| crystal | symmetry | theory | result |
|---|---|---|---|
| manganese tetraborate | Pmn21 | ML-r2SCAN+U and HSE06 | electronic permittivity 3.07 |
| SrCuScS3 | Cmcm | ML-r²SCAN | electronic permittivity by r2SCAN 6.84 |
| Sr2La3Y2BiSe11 | C2/c | ML-HSE | electronic permittivity 6.71 |
| Cs3Ca2NpS6 | C2/m | ML-r2SCAN and r2SCAN+rVV10 | electronic permittivity 4.70 |
| FeGeNbO6 | P42nm | ML-r2SCAN+U and HSE06 | electronic permittivity 5.19 |
| Ba2FeCrO5 | P-3m1 | ML-r2SCAN+U and HSE06 | electronic permittivity 4.64 |
| LiBaNpF8 | I-4 | ML-r2SCAN and HSE06 | electronic permittivity 2.30 |
| ZnGaAsTe | P2221 | ML-r²SCAN | electronic permittivity by r2SCAN 10.0 |
| Li2BeSiTe4 | I-4 | ML-HSE | electronic permittivity 6.03 |
| Rb3TaNb2B6O18 | Pmn21 | ML-r²SCAN | electronic permittivity by r2SCAN 3.02 |
| GaWN3 | Pna21 | ML-r²SCAN | electronic permittivity by r2SCAN 8.6 |
| Li6YGa3Bi2O12 | P-1 | ML-r²SCAN | electronic permittivity 3.81 |
| MgNiMnO4 | C2/c | ML-r2SCAN and HSE06 | electronic permittivity 4.72 |
| NiN2O6 | C2/c | ML-HSE | electronic permittivity 2.65 |
| Cs2Ho6N2Te7 | C2/m | ML-r2SCAN and r2SCAN+rVV10 | electronic permittivity 6.61 |
| Cd3HgS4 | P-43m | ML-r²SCAN | electronic permittivity 6.30 |
| LiGe2N3 | Imma | ML-r²SCAN | electronic permittivity by r2SCAN 5.17 |
| LiV3O7 | C2 | ML-HSE06, on the structure from r2SCAN+U | electronic permittivity 4.39 |
| Fe6TeSO12 | R3 | ML-r2SCAN+U and HSE06 | electronic permittivity 5.01 |
| Rb2TiCl4F2 | C2/m | ML-r²SCAN | electronic permittivity by r2SCAN 2.79 |
| Na2Sr3P4 | P21/c | ML-HSE | electronic permittivity 6.86 |
| K8Zn11GeS16 | R-3m | ML-r2SCAN and r2SCAN+rVV10 | electronic permittivity 4.50 |
| Be2SiWN4 | C2/m | ML-r²SCAN | electronic permittivity by r2SCAN 8.0 |
| Mg2BeTeSe2 | Cmc21 | ML-r2SCAN and r2SCAN+rVV10 | electronic permittivity 5.05 |